Calculated results with some random noise added

We ran approximate HSE06 on Ta on Hf's site next to interstitial N in monoclinic HfO2 in P21/c (remark: Ta_Hf–N_i can rearrange into a lower defect; N_i(-3) can rearrange into a lower defect; the host may rearrange around N_i(-3); N_i can rearrange into a lower defect) and found that its pairing energy (positive if bound) for Ta_Hf^{-1} + N_i^{-3} → (Ta_Hf-N_i)^{-4} is -0.29 eV.
When a pair made of an O self-interstitial and Zr at the In position (O_i–Zr_In) in c-indium oxide is calculated with approximate HSE06, the pairing energy (positive if bound) for EF at the CBM is 1.55 eV.
When a pair made of a W vacancy defect and Nb at the W position (Vac_W–Nb_W) in tungstenite (tungsten disulfide) in P63/mmc is calculated with approximate HSE06 (remark: Nb_W–v_W(-3) may not be converged), the pairing energy (positive if bound) for Nb_W^{-1} + Vac_W^{-2} → (Nb_W-Vac_W)^{-3} is -0.36 eV.
We ran approximate HSE06 on a pair made of Li at an interstitial site and Mn at the Ga position (Li_i–Mn_Ga) in gallium nitride and found that its pairing energy (positive if bound) for EF at the VBM is -0.89 eV.
When a pair made of Cu at an interstitial site and Zr at the Si position (Cu_i–Zr_Si) in low quartz (silica) is calculated with approximate HSE06, the pairing energy (positive if bound) for Zr_Si^{0} + Cu_i^{+2} → (Zr_Si-Cu_i)^{+2} is 0.38 eV.
We ran approximate HSE06 on C on O's site next to interstitial H in HfZrO4 in Pc (an ordered alloy) (remark: the host may rearrange around C_O(+4)) and found that its pairing energy (positive if bound) for C_O^{+4} + H_i^{+1} → (C_O-H_i)^{+5} is 0.21 eV.
We ran approximate HSE06 on a pair made of a Zn-on-Ga antisite and a Zn-on-Ga antisite (Zn_Ga–Zn_Ga) in IGZO in P2/m (ordered alloy) and found that its pairing energy (positive if bound) for neutral pair from neutral constituents is 0.09 eV.
When a pair made of H at an interstitial site and P at the Te position (H_i–P_Te) in cadmium telluride is calculated with approximate HSE06, the pairing energy (positive if bound) for EF at the CBM is 0.81 eV.
We ran approximate HSE06 on a pair made of Ti at the Hf position and B at the Si position (Ti_Hf–B_Si) in hafnon (hafnium silicate) (remark: the host may rearrange around B_Si–Ti_Hf(+1); the host may rearrange around B_Si–Ti_Hf(+2)) and found that its double donor level (+2/+1) above Ev is -0.08 eV.
We ran approximate r2SCAN on Hf hopping between interstitial positions in aluminum nitride (+2 charge state) and found that its migration energy for two-dimensional diffusion in the (0 0 1) plane is 2.99 eV.
When a pair made of O at the N position and a N-on-B antisite (O_N–N_B) in h-boron nitride in P63/mmc is calculated with approximate HSE06, the donor level (+1/0) above Ev is 2.38 eV.
We ran approximate HSE06 on a pair made of Al at the Si position and Al at the Si position (Al_Si–Al_Si) in 4H-silicon carbide and found that its pairing energy (positive if bound) for Al_Si^{-1} + Al_Si^{-1} → (Al_Si-Al_Si)^{-2} is -0.66 eV.
When a pair made of C at an interstitial site and substitutional Bi (C_i–Bi_Si) in silicon is calculated with approximate HSE06 (remark: the host may rearrange around Bi_Si–C_i(0)), the pairing energy (positive if bound) for neutral pair from neutral constituents is 0.87 eV.
We ran approximate HSE06 on a pair made of H at an interstitial site and Mg at the Al position (H_i–Mg_Al) in α-alumina and found that its pairing energy (positive if bound) for EF at the CBM is -0.09 eV.
We ran approximate HSE06 on a pair made of P at the Ge position and N at the O position (P_Ge–N_O) in α-quartz germanium dioxide in P3121 and found that its double donor level (+2/+1) above Ev is -0.23 eV.
When B on Si's site next to interstitial H in zinc-blende SiGe in F-43m (an ordered alloy) is calculated with approximate HSE06 (remark: B_Si–H_i(0) can rearrange into a lower defect; B_Si(-1) can rearrange into a lower defect), the pairing energy (positive if bound) for EF at midgap is 0.43 eV.